Machine-learning estimates for known or invented materials.

1. Li8PtO6 [R-3, no. 148]: ML-DFT (r2SCAN) (remark: without LO-TO splitting) highest zone-center phonon frequency 655 cm-1
2. Sr2GeSe4 [P21, no. 4]: ML-r²SCAN+rVV10 (remark: without LO-TO splitting) highest zone-center phonon frequency 299 cm-1
3. shirokshinite (K0.5Na0.5MgSi2O5F): ML-DFT (PBEsol) (remark: without LO-TO splitting) highest zone-center phonon frequency 1098 cm-1
4. K5Ag10OsRu2I18 [P1]: ML-DFT (r2SCAN) (remark: without LO-TO splitting) highest zone-center phonon frequency 221 cm-1
5. double perovskite Ba2LuOsO6: ML-DFT (r2SCAN) (remark: without LO-TO splitting) highest zone-center phonon frequency 794 cm-1
6. Ca6Hf3Mg2Se13 [P213, no. 198]: ML-DFT (r2SCAN) (remark: without LO-TO splitting) highest zone-center phonon frequency 288 cm-1
7. Ba4Sb2Te [P63mc, no. 186]: ML-r²SCAN+rVV10 (remark: without LO-TO splitting) highest zone-center phonon frequency 130 cm-1
8. Ba4Sb2S [Fd-3m, no. 227]: ML-r²SCAN+rVV10 (remark: without LO-TO splitting) highest zone-center phonon frequency 209 cm-1